Machine-learning estimates, not calculations

## cubic CdS(111)A with a cubic AlSb(111)A overlayer
ML-estimated r2SCAN+rVV10 results
W$_{sep}$: 1.18 J/m²

## orthorhombic Ca$_2$Si(011) with a rhombohedral InF$_3$(10-14) overlayer
ML-estimated r2SCAN+rVV10 results
W$_{sep}$: 3.2 J/m²

## tetragonal HfO$_2$(100) with a tetragonal HfSiS(001) overlayer
ML-estimated r2SCAN+rVV10 results
remark: this method failed a lab check: work of separation
W$_{sep}$: 0.86 J/m²

## orthorhombic Ni$_2$Si(100) with a cubic PmPo(100) overlayer
ML-estimated r2SCAN+rVV10 results
W$_{sep}$: 2.2 J/m²

## tetragonal ZrAl$_3$(101) with a cubic Co$_2$FeAl(110) overlayer
ML-estimated r2SCAN+rVV10 results
W$_{sep}$: 3.35 J/m²

## La$_2$SiO$_5$(−101) (X1 oxyorthosilicate type)–Pt(111) interface
ML-estimated r2SCAN+rVV10 results
remark: this method failed a lab check: a work of adhesion's change between two substrates
W$_{sep}$: 1.17 J/m²

## Ag(001) on SrO(110) (rock salt structure)
ML-estimated r2SCAN+rVV10 results
remark: this method failed a lab check: a work of adhesion's change between two substrates
W$_{sep}$: 0.99 J/m²

## Fm-3m HoS(100) on R-3m GeSb2Te4(0001)
ML-estimated r2SCAN+rVV10 results
remark: this method failed a lab check: work of separation
W$_{sep}$: 0.73 J/m²

## hexagonal Er(0001) with a cubic SrHg(110) overlayer
ML-estimated r2SCAN+rVV10 results
W$_{sep}$: 1.69 J/m²

## cubic OsSi(100) with a cubic YSb(100) overlayer
ML-estimated r2SCAN+rVV10 results
remark: this method failed a lab check: work of separation
W$_{sep}$: 2.28 J/m²

## orthorhombic CuSe$_2$(010) with a hexagonal Ti$_2$AlN(0001) overlayer
ML-estimated r2SCAN+rVV10 results
W$_{sep}$: 3.73 J/m²

## tetragonal SnO$_2$(110) with a tetragonal InGaP$_2$(100) [zincblende (110)] overlayer
ML-estimated r2SCAN+rVV10 results
W$_{sep}$: 1.42 J/m²

## rhombohedral Bi$_3$Se$_4$(0001) with a hexagonal Be(0001) overlayer
ML-estimated r2SCAN+rVV10 results
W$_{sep}$: 0.35 J/m²

## Ti-ended Ti$_2$GaC(0001) (211 MAX type)–Tl(0001) interface
ML-estimated r2SCAN+rVV10 results
remark: this method has passed no lab check, and failed one on pairs that react
W$_{sep}$: 2.4 J/m²

## monoclinic BiVO$_4$(010) with a cubic BaSe(100) overlayer
ML-estimated r2SCAN+rVV10 results
W$_{sep}$: 0.57 J/m²

## rhombohedral HgIn(01-12) with a cubic ScSe(100) overlayer
ML-estimated r2SCAN+rVV10 results
W$_{sep}$: 0.98 J/m²

## cubic GaSb(110) with a cubic ZrB$_{12}$(110) overlayer
ML-estimated r2SCAN+rVV10 results
remark: this method failed a lab check: work of separation
W$_{sep}$: 1.76 J/m²

## hexagonal MoSe$_2$(0001) with a tetragonal NbGa$_3$(101) overlayer
ML-estimated r2SCAN+rVV10 results
remark: this method failed a lab check: work of separation
W$_{sep}$: 0.52 J/m²

## P21/m NbSe3(10-1) on Fd-3m C(110)
ML-estimated r2SCAN+rVV10 results
remark: this method failed a lab check: work of separation
W$_{sep}$: 0.45 J/m²

## orthorhombic YGe$_3$(010) with a tetragonal Ta$_2$B(101) overlayer
ML-estimated r2SCAN+rVV10 results
W$_{sep}$: 4.01 J/m²

## Fd-3m LuRh2(100) on Pm-3m HfIr3(100)
ML-estimated r2SCAN+rVV10 results
W$_{sep}$: 4.49 J/m²

## Si-ended W$_5$Si$_3$(110) (W5Si3 type)–Ga(010) interface
ML-estimated r2SCAN+rVV10 results
remark: this method has passed no lab check, and failed one on pairs that react
W$_{sep}$: 2.02 J/m²

## P-6m2 WC(10-11) on Pbam Bi2Al4O9(010)
ML-estimated r2SCAN+rVV10 results
remark: this method failed a lab check: work of separation
W$_{sep}$: 1.62 J/m²

## Pm-3n V3Si(110) on Ia-3 AgSbF6(110)
ML-estimated r2SCAN+rVV10 results
remark: this method failed a lab check: work of separation
W$_{sep}$: 4.37 J/m²